Wherever a method is named below, the value is a machine-learned estimate of what it would give, not a calculation or measurement. Some random noise has been added.

Next is the dopant-decorated vacancy S3NV in germanium, where estimated HSE06 puts the total binding energy (neutral cluster relative to all its separate neutral parts, positive if bound) at 8.5 eV.
Evaluating the neutral complex binding energy for Si substituting for Ge paired with substitutional W at nearest-neighbour distance in Ge (Fd-3m) with estimated HSE06 gives 0.4 eV.
The entry for the nearest-neighbour pair of substitutional Be on the Si site and Nb at a site normally held by Ge in SiGe, ordered as zinc blende (the real alloy is random) records the estimated HSE06 neutral complex binding energy as 1.6 eV.
Result for a vacant site bordered by three Mg and one C in substitutional positions in silicon (remark: all defects neutral), estimated HSE06 level, total binding energy: about 4.5 eV.
Within estimated HSE06, the defect-defect binding energy for an interstitial Nb atom paired with one Zn atom in an interstitial position at nearest-neighbour distance in Ge (Fd-3m) (remark: all defects neutral) comes to 1.3 eV.
The entry for the defect in Ge (Fd-3m) made by adding interstitial Na to a single AsV defect records the estimated HSE06 trap binding energy (last interstitial only, all species neutral, positive if trapped) as about 1.2 eV.
Estimated HSE06 | germanium containing interstitial Au and one Ni atom in place of a host Ge atom as nearest neighbours (remark: all defects neutral) | pairwise binding energy | 1.2 eV
